Rough figures, taken from calculations and perturbed at random.

Based on approximate hybrid DFT (HSE06), the Eb (EF at the VBM, > 0 is attractive) for N on O's site next to a vacancy of O in Cu2O (Pn-3m) is estimated at -0.10 eV.
Applied to a Ta atom occupying a Zr lattice site complexed with H in an interstitial position (Ta(Zr)–Hᵢ) in monoclinic zirconium(IV) oxide, approximate PBE0 gives the Eb ((Ta(Zr)–Hᵢ) (q = -1) from Ta(Zr) (q = 0) + Hᵢ (q = -1), > 0 is attractive) as about 0.28 eV.
Applied to substitutional Se complexed with O in an interstitial position (Se(Si)–Oᵢ) in c-elemental silicon, approximate hybrid DFT (HSE06) gives the Eb (EF at midgap, > 0 is attractive) as 0.2 eV.
For a system consisting of an Y atom occupying a Hf lattice site complexed with a vacant O site (YHf–VO) in baddeleyite-type hafnium(IV) oxide, the approximate hybrid DFT (HSE06) Eb (EF at midgap, > 0 is attractive) is about 0.5 eV.
Approximate PBE0 Eb ((C(N)–Mg(B)) (q = -2) from C(N) (q = -1) + Mg(B) (q = -1), > 0 is attractive) for a C atom occupying a N lattice site complexed with a Mg atom occupying a B lattice site (CN–MgB) in c-boron nitride: -2.18 eV.
The predicted Eb (EF at the CBM, > 0 is attractive) for Ti on Ga's site next to Zr on Ga's site in β-Ga2O3 (C2/m), using approximate hybrid DFT (HSE06), is 0.27 eV.
According to approximate hybrid DFT (HSE06), the Eb (EF at midgap, > 0 is attractive) for a N atom occupying an O lattice site complexed with a W atom occupying an In lattice site (NO–WIn) in indium gallium zinc oxide (InGaZnO₄) (P2/m, an ordered alloy) (remark: W_In(+3) may not be converged) equals 1.43 eV.
Applied to a F atom occupying an O lattice site complexed with a Ti atom occupying a Hf lattice site (FO–TiHf) in polar orthorhombic hafnium(IV) oxide (Pca2₁), approximate DFT (r2SCAN) gives the Eb ((F(O)–Ti(Hf)) (q = +2) from F(O) (q = +1) + Ti(Hf) (q = +1), > 0 is attractive) as about 0.11 eV.
Checked the approximate hybrid DFT (HSE06) Eb ((C(N)–Ca(Ga)) (q = -1) from C(N) (q = 0) + Ca(Ga) (q = -1), > 0 is attractive) for a C atom occupying a N lattice site complexed with a Ca atom occupying a Ga lattice site (CN–CaGa) in wurtzite gallium mononitride and got 0.5 eV.
With exchange and correlation described by approximate hybrid DFT (HSE06), the Eb ((N(O)–Si(Hf)) (q = +5) from N(O) (q = +4) + Si(Hf) (q = +1), > 0 is attractive) for a N atom occupying an O lattice site complexed with a Si atom occupying a Hf lattice site (NO–SiHf) in monoclinic hafnium(IV) oxide (P2₁/c) (remark: N_O–Si_Hf(+5) can rearrange into a lower defect) is about 2.1 eV.
Approximate hybrid DFT (HSE06) predicts the Eb ((C(O)–C(O)) (q = +2) from C(O) (q = +1) + C(O) (q = +1), > 0 is attractive) for a C atom occupying an O lattice site complexed with a C atom occupying an O lattice site (CO–CO) in ferroelectric orthorhombic hafnium(IV) oxide (remark: a level of C_O–C_O may be missing) to be 5.31 eV.
For C on N's site next to O on N's site in BN (F-43m), the Eb ((C(N)–O(N)) (q = +1) from C(N) (q = 0) + O(N) (q = +1), > 0 is attractive) at the approximate PBE0 level of theory is -0.02 eV.
What does approximate hybrid DFT (HSE06) give for the Eb (EF at the CBM, > 0 is attractive) of an Al atom occupying a Si lattice site complexed with a Ge atom occupying a Si lattice site (AlSi–GeSi) in alpha-quartz silicon(IV) oxide? about -0.31 eV.
We consider O on P's site next to S on P's site in zinc-blende InP (F-43m), for which the approximate hybrid DFT (HSE06) Eb (EF at midgap, > 0 is attractive) is about -0.6 eV.
What does approximate hybrid DFT (HSE06) give for the Eb (EF at the VBM, > 0 is attractive) of substitutional Pt complexed with substitutional Sb (PtSi–SbSi) in c-elemental silicon? about -0.5 eV.
Result for a P atom occupying a Ge lattice site complexed with a vacant Ge site (PGe–VGe) in zinc-blende Si₀.₅Ge₀.₅ (an ordered alloy) (remark: P_Ge–v_Ge(+1) can rearrange into a lower defect; P_Ge–v_Ge can rearrange into a lower defect; v_Ge(0) can rearrange into a lower defect), approximate hybrid DFT (HSE06) level, Eb (EF at the VBM, > 0 is attractive): about 0.26 eV.
For Ga on Si's site next to interstitial Cr in diamond cubic Si (Fd-3m), the Eb (EF at midgap, > 0 is attractive) expected from approximate hybrid DFT (HSE06) is 0.26 eV.
The approximate hybrid DFT (HSE06) Eb ((Al(Mg)–B(Mg)) (q = +2) from Al(Mg) (q = +1) + B(Mg) (q = +1), > 0 is attractive) for an Al atom occupying a Mg lattice site complexed with a B atom occupying a Mg lattice site (AlMg–BMg) in magnesium monoxide (MgO) (Fm3̄m) (remark: Al_Mg–B_Mg can rearrange into a lower defect) is about -0.1 eV.
